Estimated by a model fitted to DFT

ML-r²SCAN+rVV10 run on film of CoGe(100) on HfSe₂(0001) (remark: this method failed a lab check: work of separation) finished: ideal work of separation (W_sep) = 0.56 J/m^2
ML-r²SCAN+rVV10 run on film of Rb₂HgO₂(001) on tetragonal BaTiO₃(100) finished: ideal work of separation (W_sep) = 1.6 J/m^2
ML-r²SCAN+rVV10 run on film of Ir₂Si(001) on Sr₃Ti₂O₇(001) (remark: this method failed a lab check: work of separation) finished: ideal work of separation (W_sep) = 1.59 J/m^2
ML-r²SCAN+rVV10 run on P-3m1 HfTe2(0001) on P63/mmc Os(0001) finished: ideal work of separation (W_sep) = 1.28 J/m^2
ML-r²SCAN+rVV10 run on film of Au(100) on AlO₂H(100) (remark: this method failed a lab check: work of separation) finished: ideal work of separation (W_sep) = 0.38 J/m^2
ML-r²SCAN+rVV10 run on film of Nb₄O₅(101) on In(101) finished: ideal work of separation (W_sep) = 1.48 J/m^2
ML-r²SCAN+rVV10 run on Fdd2 PtF4(100) on R-3m Bi2Se3(0001) finished: ideal work of separation (W_sep) = 0.43 J/m^2
ML-r²SCAN+rVV10 run on film of ZnGa₂Se₄(100) on La₂Sn₂O₇(100) finished: ideal work of separation (W_sep) = 0.87 J/m^2